Surrogate-model predictions for known or invented materials:

Calculations on the point defect V(Al) in cadmium aluminum sulfide (CdAl2S4) (Fd-3m) (optimal growth conditions for forming the defect) with ML-r²SCAN with HSE06 band edges (remark: further charges may be stable) yield a formation energy with the Fermi level at midgap of 2.50 eV.